Surrogate-model predictions

{"formula": "alpha-quartz SiO2", "case": "sulfur on the oxygen site beside bromine on the oxygen site", "xc": "ML-estimated HSE06", "Fermi-level-dependent binding energy at the valence band's top [eV]": -0.39}
{"formula": "α-Al2O3", "case": "vacancy on the Al sublattice in the first coordination shell of Na at an interstitial site", "xc": "ML-predicted HSE06", "remark": "shallow levels aren't counted", "energy of the +3/+2 transition above the valence band top [eV]": 0.13}
{"formula": "bulk hexagonal BN", "case": "first-neighbour pair formed by one In atom in place of a host B atom and the Co interstitial", "xc": "estimated HSE06", "remark": "shallow levels aren't counted", "transition level above valence band (0/-1) [eV]": 4.22}
{"formula": "β-Ga2O3", "case": "Be_Ga-P_Ga pair", "xc": "surrogate HSE06", "binding energy (Fermi level at mid-gap) [eV]": 0.95}
{"formula": "3C-SiC", "sg": "F-43m", "case": "H_i interstitial beside substitutional beryllium on the silicon sublattice", "xc": "surrogate HSE06", "equilibrium binding energy at mid-gap [eV]": 2.73}
{"formula": "monoclinic HfO2", "case": "nearest-neighbour configuration of the N interstitial and an interstitial Li atom", "xc": "surrogate HSE06", "remark": "shallow levels aren't counted", "+2/0 thermodynamic level (from VBM) [eV]": 2.24}
{"formula": "bixbyite Y2O3", "case": "Se_O substitutional defect in the first coordination shell of the Ni_i defect", "xc": "ML-HSE06", "stabilization energy of the pair in Se_O(0) + Ni_i(0) → Se_O–Ni_i(0) [eV]": 0.47}
{"formula": "wurtzite ZnO", "case": "P substituting for O paired with S in place of one O atom", "xc": "surrogate HSE06", "energy gain upon P_O(0) + S_O(0) → P_O–S_O(0) [eV]": 0.3}